{"compound": "SrGePb2Cl8", "space_group": "Cm", "method": "ML-HSE", "predicted direct band gap with SOC [eV]": 3.40}
{"compound": "Ga₂BeTeSe₃", "space_group": "P1", "method": "ML-r²SCAN+rVV10 shifted to the HSE06 gap", "birefringence at 589 nm": 0.084}